At the ML-DFT-r2SCAN level, melt-quenched amorphous SnWTaOx (Sn:W:Ta = 78:11:11) (remark: a learned potential made the glass) shows a static dielectric constant ε_0 of 15.
At the ML-DFT-r2SCAN level, melt-quenched amorphous HfZrAlOx (Hf:Zr:Al = 55:34:11) (remark: a learned potential made the glass) shows a static dielectric constant ε_0 of 20.
According to ML-DFT-r2SCAN, amorphous Au71Ca15Li7Ba7 oxide (remark: a learned potential made the glass) has a static dielectric constant ε_0 of 14.
According to ML-DFT-r2SCAN, melt-quenched amorphous silicon titanium zirconium oxide (Ti/(Si+Ti+Zr) = 0.28, Zr/(Si+Ti+Zr) = 0.16) (remark: a learned potential made the glass) has a static dielectric constant ε_0 of 9.
At the ML-DFT-r2SCAN level, amorphous Ni57Bi33Nb10 oxide (remark: a learned potential made the glass) shows a static dielectric constant ε_0 of 21.
According to ML-DFT-r2SCAN, melt-quenched amorphous SnGaZnOx (Sn:Ga:Zn = 61:28:11) (remark: a learned potential made the glass) has a static dielectric constant ε_0 of 14.
According to ML-DFT-r2SCAN, melt-quenched amorphous Al-Lu-Si-O-N (cation ratio Al:Lu:Si = 68:22:10, N/(N+O) = 0.41) (remark: a learned potential made the glass) has a static dielectric constant ε_0 of 11.
According to ML-DFT-r2SCAN, amorphous As28Te59S13 (remark: a learned potential made the glass) has a static dielectric constant ε_0 of 26.
At the ML-DFT-r2SCAN level, amorphous Nb46Zr26Y20Hf8 oxide (remark: a learned potential made the glass) shows a static dielectric constant ε_0 of 22.
At the ML-DFT-r2SCAN level, amorphous Ta45Ga34Ni21 oxide (remark: a learned potential made the glass) shows a static dielectric constant ε_0 of 14.
At the ML-DFT-r2SCAN level, melt-quenched amorphous TeInBiOx (Te:In:Bi = 54:33:13) (remark: a learned potential made the glass) shows a static dielectric constant ε_0 of 19.
At the ML-DFT-r2SCAN level, amorphous Mo61Al39 oxide (remark: a learned potential made the glass) shows a static dielectric constant ε_0 of 9.